{"compound": "amorphous Ir70Ba30 oxide", "method": "ML-DFT-r2SCAN", "remark": "a learned potential made the glass", "ε(0)": 13.6}
{"compound": "amorphous Hf₀.₆₆Sr₀.₁₈Ta₀.₁₆O₁.₉", "method": "ML-DFT-r2SCAN", "remark": "a learned potential made the glass", "ε(0)": 17.5}
{"compound": "amorphous As66Sn19Zn15 oxide", "method": "ML-DFT-r2SCAN", "remark": "a learned potential made the glass", "ε(0)": 9.9}
{"compound": "amorphous Sr₀.₄₃Zn₀.₂₈La₀.₁₆Si₀.₁₃O₁.₂₁", "method": "ML-DFT-r2SCAN", "remark": "a learned potential made the glass", "ε(0)": 14.3}
{"compound": "glassy Al₅₁Te₁₆Se₃₃", "method": "ML-DFT-r2SCAN", "remark": "a learned potential made the glass", "ε(0)": 11.1}
{"compound": "glassy (In₂O₃)₀.₄₃₆(ZnO)₀.₄₉₆(B₂O₃)₀.₀₆₈", "method": "ML-DFT-r2SCAN", "remark": "a learned potential made the glass", "ε(0)": 14.5}
{"compound": "amorphous Al62Sr20Si18 oxide", "method": "ML-DFT-r2SCAN", "remark": "a learned potential made the glass", "ε(0)": 8.3}
{"compound": "glassy (ZnO)₀.₇₉(GeO₂)₀.₁₈₅(P₂O₅)₀.₀₂₆", "method": "ML-DFT-r2SCAN", "remark": "a learned potential made the glass", "ε(0)": 11.3}
{"compound": "glassy (ZrO₂)₀.₄₄₃(HfO₂)₀.₄₂(La₂O₃)₀.₁₃₆", "method": "ML-DFT-r2SCAN", "remark": "a learned potential made the glass", "ε(0)": 22.5}
{"compound": "glassy (HfO₂)₀.₄₈₇(SiO₂)₀.₄₇₇(P₂O₅)₀.₀₃₆", "method": "ML-DFT-r2SCAN", "remark": "a learned potential made the glass", "ε(0)": 8.7}
{"compound": "glassy In₃₃Ge₅₆Se₁₁", "method": "ML-DFT-r2SCAN", "remark": "a learned potential made the glass", "ε(0)": 26.7}
{"compound": "glassy (Ta₂O₅)₀.₆₃(Nb₂O₅)₀.₂₇(Al₂O₃)₀.₁", "method": "ML-DFT-r2SCAN", "remark": "a learned potential made the glass", "ε(0)": 18.0}
{"compound": "glassy (GeO₂)₀.₆₄₇(Al₂O₃)₀.₁₇₆(HfO₂)₀.₁₇₆", "method": "ML-DFT-r2SCAN", "remark": "a learned potential made the glass", "ε(0)": 9.1}
{"compound": "glassy (Ta₂O₅)₀.₆₃₉(BaO)₀.₃₆₁", "method": "ML-DFT-r2SCAN", "remark": "a learned potential made the glass", "ε(0)": 17.1}
{"compound": "glassy Ge₁₁As₂₅Te₆₄", "method": "ML-DFT-r2SCAN", "remark": "a learned potential made the glass", "ε(0)": 24.7}
{"compound": "amorphous Ga30Sb27Te43", "method": "ML-DFT-r2SCAN", "remark": "a learned potential made the glass", "ε(0)": 24.6}